Ba2SiSb4 [I-42d], silicon-on-antimony antisite defect (Si_Sb), growth conditions giving the lowest defect formation energy; ML-r2SCAN with HSE06 band edges (remark: further charges may be stable); formation energy ΔE_f with the Fermi level at the center of the bandgap 0.95 eV
calcium sulphate [Cmcm], fluorine incorporated on the oxygen sublattice (F_O), growth conditions giving the lowest defect formation energy; ML-r2SCAN with HSE06 band edges (remark: further charges may be stable); formation energy ΔE_f with the Fermi level at the center of the bandgap 1.47 eV
SrCu2O2 [I41/amd], interstitial Sr, in the growth that favours it most; ML-r2SCAN with HSE06 band edges (remark: further charges may be stable); formation energy ΔE_f with the Fermi level at the center of the bandgap 3.04 eV
gallia [C2/m], boron interstitial defect (B_i); an ML model of the study of a defect (r2SCAN, against HSE06's band edges) (remark: further charges may be stable); E_form (mid-gap Fermi level, growth conditions favoring the defect) 0.05 eV
germanium selenide [Pnma], terbium atom occupying a germanium lattice site, growth conditions giving the lowest defect formation energy; ML-r2SCAN+rVV10 with HSE06 band edges (remark: further charges may be stable); formation energy ΔE_f with the Fermi level at the center of the bandgap 1.08 eV
In2Ge2O7 [C2/m], interstitial H; an ML model of the study of a defect (r2SCAN, against HSE06's band edges) (remark: further charges may be stable); E_form (mid-gap Fermi level, growth conditions favoring the defect) -0.45 eV
Sr3Al3Ge2SbO14 [P321], nitrogen interstitial defect (N_i), growth conditions giving the lowest defect formation energy; ML-r2SCAN with HSE06 band edges (remark: further charges may be stable); formation energy ΔE_f with the Fermi level at the center of the bandgap 5.09 eV
Ag2GaYS4 [I-4], S vacancy, in the growth that favours it most; ML-r2SCAN with HSE06 band edges (remark: further charges may be stable); formation energy ΔE_f with the Fermi level at the center of the bandgap 2.23 eV
strontium tungsten oxide [P21/c], missing oxygen atom (v_O), growth conditions giving the lowest defect formation energy; ML-r2SCAN with HSE06 band edges (remark: further charges may be stable); formation energy ΔE_f with the Fermi level at the center of the bandgap -0.35 eV
Na2BiSbSe4 [C2], zirconium incorporated on the bismuth sublattice (Zr_Bi), growth conditions giving the lowest defect formation energy; ML-r2SCAN+rVV10 with HSE06 band edges (remark: further charges may be stable); formation energy ΔE_f with the Fermi level at the center of the bandgap 0.47 eV
chalcopyrite lithium selenogallate, missing gallium atom (v_Ga), growth conditions giving the lowest defect formation energy; ML-r2SCAN with HSE06 band edges (remark: further charges may be stable); formation energy ΔE_f with the Fermi level at the center of the bandgap 2.09 eV
Ca6Bi2AsP [P21/c], lanthanum incorporated on the calcium sublattice (La_Ca), growth conditions giving the lowest defect formation energy; ML-r2SCAN+rVV10 with HSE06 band edges (remark: further charges may be stable); formation energy ΔE_f with the Fermi level at the center of the bandgap 0.51 eV
MgCdIn4Se4S4 [F-43m], fluorine incorporated on the sulfur sublattice (F_S), growth conditions giving the lowest defect formation energy; ML-r2SCAN+rVV10 with HSE06 band edges (remark: further charges may be stable); formation energy ΔE_f with the Fermi level at the center of the bandgap 0.51 eV
ScGd3N4 [P-43m], missing scandium atom (v_Sc), growth conditions giving the lowest defect formation energy; ML-r2SCAN with HSE06 band edges (remark: further charges may be stable); formation energy ΔE_f with the Fermi level at the center of the bandgap 5.16 eV
Ga2SbAsSe2 [P3m1], germanium incorporated on the arsenic sublattice (Ge_As), growth conditions giving the lowest defect formation energy; ML-r2SCAN+rVV10 with HSE06 band edges (remark: further charges may be stable); formation energy ΔE_f with the Fermi level at the center of the bandgap 0.26 eV